Estimates, from a fitted model

Columns: ML-estimated band gap energy [eV]; ML-estimated bulk modulus [GPa]; ML-estimated static permittivity; ML-estimated average volume per atom [Å³]; ML-estimated high-frequency dielectric constant
tetragonal Sr2Ge2CoSe6O (space group P-42_1m) = 2.03, 43, 10.2, 25, 5.4
triclinic Ta2Tl4O11 (space group P-1) = 2.39, 150, 27.6, 13.0, 5.5
monoclinic CaMgP2O7 (space group P2_1/c) = 7.91, 90, 7.6, 11.7, 2.61
CsSm2AgSe4 = 1.70, 43, 13.8, 29, 6.2
BaLaS2Cl = 3.11, 49, 18.8, 28, 4.85
Zn5Te4 = 1.99, 46, 11.5, 27, 8.0
CsPb0.32Sn0.68I3 (space group Pnma) = 1.30, 14, 25.6, 46, 6.1
Sc0.1Ga0.9N = 3.46, 190, 10.9, 11.8, 5.1
CoF0.02P0.98Se3 = 1.42, 34, 11.0, 22, 9.1
monoclinic Hg3Bi2(SeBr4)2 (space group C2/m) = 2.58, 20, 22.2, 31, 5.8
La2CdTeO6 = 3.57, 90, 17.8, 15.2, 4.29
Ho5TaCoS8 = 0.75, 90, 17.1, 21, 7.9
AlCdAsSe = 2.06, 65, 10.2, 25, 7.2
RbY0.99Nd0.01S2 = 3.97, 47, 10.3, 27, 4.42
CrZnTi2H8O12 = 2.88, 51, 11.2, 9.7, 3.61
AgLaSe2O6 = 3.92, 53, 10.4, 15.7, 3.64